1. InGeTe₄Pt₂ (#107): ML-DFT (r2SCAN) universal elastic anisotropy (AU) 0.45